These calculated values have been blurred a little, so none is exact

bixbyite In2O3, carbon substituting for oxygen next to a zinc atom occupying an indium site / approximate HSE06 (remark: the host may rearrange around C_O(+4)) / charge-conserving binding energy for C_O(+4) + Zn_In(-1) → C_O–Zn_In(+3): 2.12 eV
wurtzite AlN (P63mc), Be substituting for Al paired with a missing N atom / approximate HSE06 / binding energy associated with Be_Al(-1) + v_N(+1) → Be_Al–v_N(0): 1.38 eV
wurtzite GaN, complex of an In_Ga substitution and substitutional P on the N sublattice / approximate HSE06 / binding energy for E_F pinned at the conduction band's bottom: -0.42 eV
alpha-Al2O3 (R-3c), Hf at an Al site beside Cl replacing an O atom / approximate HSE06 / pair binding energy (Cl_O(+1) + Hf_Al(0) → Cl_O–Hf_Al(+1)): 0.43 eV
bixbyite Y2O3, one N atom in place of a host O atom directly beside the Al_Y substitutional defect / approximate HSE06 / binding energy (positive if they attract) (Fermi level at the conduction band's bottom): -0.22 eV
hexagonal La2O3 (P-3m1), aluminum substituting for lanthanum next to substitutional strontium on the lanthanum sublattice / approximate HSE06 / binding energy of the 0 complex: 0.36 eV
monoclinic HfO2 (P21/c), Al_Hf-Sr_Hf complex / approximate HSE06 (remark: the host may rearrange around Al_Hf–Sr_Hf(-1); the host may rearrange around Sr_Hf(0)) / complex binding energy for total charge -1: 1.99 eV
bulk 2H-WSe2, P on Se's site next to Ta on W's site / approximate HSE06 / binding energy (positive if they attract) (P_Se(0) + Ta_W(-1) → P_Se–Ta_W(-1)): -0.26 eV
hafnon, HfSiO4, Y on Hf's site next to Y on Hf's site / approximate HSE06 / binding energy (positive if they attract) (Y_Hf(-1) + Y_Hf(0) → Y_Hf–Y_Hf(-1)): -0.4 eV
rutile GeO2, vacancy of O next to a vacancy of O / approximate HSE06 / association energy for v_O(0) + v_O(+1) → v_O–v_O(+1): 1.97 eV
monoclinic Ga2O3, nearest-neighbor pair of a Cl_O substitution and Be replacing a Ga atom / approximate HSE06 / reaction energy gain for Be_Ga(-1) + Cl_O(+1) → Be_Ga–Cl_O(0): 1.46 eV
zinc-blende GaP (F-43m), O_P-Te_P complex / approximate HSE06 / binding energy for E_F pinned at the valence band's top: -0.14 eV
cubic BN, O atom occupying a N site paired with a V_B vacancy / approximate HSE06 (remark: v_B(-3) may not be converged) / binding energy for O_N(+1) + v_B(-3) → O_N–v_B(-2): 4.38 eV
diamond cubic Si (Fd-3m), Ge_Si-Na_i complex / approximate HSE06 / E_B (neutral): 0 eV
monoclinic ZrO2, C substituting for O paired with Ga in place of one Zr atom / approximate HSE06 / binding energy (positive if they attract) (Fermi level at mid-gap): 3.15 eV
zinc-blende AlAs, O on As's site next to Si on Al's site / approximate HSE06 / energy lowering upon pairing, O_As(0) + Si_Al(+1) → O_As–Si_Al(+1): 0.42 eV
C (Fd-3m), Ge on C's site next to O on C's site / approximate HSE06 / fixed-charge binding energy (q = -2): 3.62 eV
alpha-Ge, Bi replacing a Ge atom next to N substituting for Ge / approximate HSE06 / binding energy at E_F = mid-gap: 1.76 eV
periclase (MgO), B on Mg's site next to Ti on Mg's site / approximate HSE06 (remark: B_Mg–Ti_Mg can rearrange into a lower defect) / Fermi-level-dependent binding energy at the valence band's top: 0.4 eV
wurtzite ZnO (P63mc), substitutional In on the Zn site directly beside one H atom in an interstitial position / approximate HSE06 / fixed-charge binding energy (q = 0): -0.16 eV
zinc-blende BAs, nearest-neighbor pair of carbon replacing an arsenic atom and carbon in place of one arsenic atom / approximate HSE06 / binding energy (positive if they attract) (Fermi level at the valence band's top): 0.34 eV
zircon, ZrSiO4, P substituting for Si paired with a missing O atom / approximate HSE06 / neutral binding energy: 1.96 eV
alpha-SnO (P4/nmm), single Na atom replacing Sn next to Ga on the Sn sublattice / approximate HSE06 / binding energy (positive if they attract) (Ga_Sn(-1) + Na_Sn(-1) → Ga_Sn–Na_Sn(-2)): -0.19 eV
rhombohedral LaAlO3 (R-3c), V_O defect as a nearest neighbour of the Si_Al substitutional defect / approximate HSE06 / binding energy at E_F = the valence band's top: 0 eV